# Values estimated by a neural network (not first-principles results)

crystal & space group & theory & electronic permittivity by r2SCAN \\
\hline
As5Ca8I & I-4 & ML-r2SCAN & 7.7 \\